Estimated by a model fitted to DFT

We ran ML-estimated r2SCAN+rVV10 on R32 Ni3S2(10-11) on P63/mmc Tm(10-10) and found that its work of separation is 3.42 J/m².